Output of a DFT surrogate for possibly hypothetical materials.

Formula  Space group  Method  Remark  Result
amorphous SiMgGePOx (Si:Mg:Ge:P = 65:22:7:6)  -  ML-DFT-r2SCAN  a learned potential made the glass  static dielectric constant ε_0 5.2
BaMn3S4  I222  ML-DD-RSH-CAM with spin-orbit coupling  -  predicted bandgap 3.3 eV
In0.375Al0.625P/Al0.625Ga0.375As0.5Sb0.5 on InAs0.9375Sb0.0625(001)  -  ML-HSE06 with spin–orbit coupling  this method failed a lab check  E_c(second layer) - E_c(first layer) 0.4 eV
amorphous Ge–As–Te (6 at.% Ge, 20 at.% As and 74 at.% Te)  -  ML-DFT-HSE06  a learned potential made the glass  predicted electronic gap not counting tail states 1.3 eV
TaCa2  I4/mmm  ML-DFT-PBEsol  -  bulk elastic modulus 29 GPa
BaCa3Nb8N16  C2  ML-DFT-r2SCAN  -  ε_∞ (r2SCAN) 8
Ta/GaN(0001) stack  -  ML-r2SCAN with HSE06 band edges  this method failed a lab check  n-type Schottky barrier 0.6 eV
Ac2TbSnPt4Pb2  I4/mmm  ML-DFT-r2SCAN  -  ΔH_f -1.0 eV atom⁻¹
Rb2Tl7Te2As7Se21  R3m  ML-r2SCAN+rVV10  -  ΔH_f -0.3 eV atom⁻¹
amorphous HfTiZrYOx (Hf:Ti:Zr:Y = 47:29:13:11)  -  ML-DFT-r2SCAN  a learned potential made the glass  static dielectric constant ε_0 22
Y17Zr6WO36  P1  ML-DFT-HSE06  -  predicted bandgap 1.3 eV
VRu4B2  P42/mnm  ML-DFT-r2SCAN  -  bulk elastic modulus 308 GPa
amorphous La0.6Zr0.4O1.24N0.31/GaN  -  ML-r2SCAN with hybrid band edges  a learned potential made the glass; this method failed a lab check  conduction-band offset ΔE_c (insulator minus the semiconductor) 1.3 eV
amorphous AlYO3/Si  -  ML-r2SCAN with hybrid band edges  a learned potential made the glass; this method failed a lab check  conduction-band offset ΔE_c (insulator minus the semiconductor) 1.7 eV
Fr3Cs9BRhSe6  P1  ML-r2SCAN+rVV10  -  effective hole mass 14 m_e
La2CuPt3Ga4  P-4m2  ML-DFT-r2SCAN  -  ΔH_f -0.9 eV atom⁻¹